Estimates, from a fitted model

For each compound: ML-estimated volume per atom [Å^3]; ML-estimated highest phonon frequency [cm-1]; ML-estimated Debye temperature Θ_D [K]; ML-estimated bulk modulus [GPa]
Y2Sb, 28, 187, 276, 68
MnVP, 12.3, 449, 518, 154
Si₀.₄Ag₃Sn₁.₆Ge₃As₆, 22, 342, 225, 61
Mn₂GeH₄O₆ [Pca2₁], 9.6, 2537, 476, 73
Sr₂VNO₃, 14.3, 850, 423, 107
Gd₄Mn [I4/m], 29, 146, 190, 42.3
Yb₂CuO₄, 11.9, 616, 364, 141
BaIn₀.₁Ga₁.₉As₂, 26, 265, 244, 45.8
Nb₅GeGa₂, 16.7, 328, 390, 179
Pb₂SeO₅, 16.3, 858, 203, 42.0
Cs₂Er₂TeP₈O₂₆, 14.9, 1223, 348, 41.4
CsGaH₄, 19.4, 1811, 161, 9.2
Sb₂CCl₂, 26, 904, 165, 18.8
YbSe2CuO8, 13.7, 955, 322, 57
NiP₂Pb₂S₈, 22, 632, 217, 31.9
Al0.8Cr0.2H6C2N5F4, 9.7, 3641, 371, 19.8
Zr₅B₂N₆, 11.2, 759, 671, 241
LuO, 13.1, 375, 349, 168
TmPt0.9Al0.1Sb, 22, 230, 242, 121
HfH₁₂C₂N₆F₆ [C2/m], 9.7, 3454, 283, 16.3
LaAsCo₃Fe₆O₁₆, 10.8, 747, 501, 172
Ni₀.₉₂As₀.₀₈, 11.1, 292, 414, 185
PrSeBrO3, 18.4, 746, 252, 48.8
Cs₂H₂PdC₄N₄O, 18.8, 3267, 161, 12.9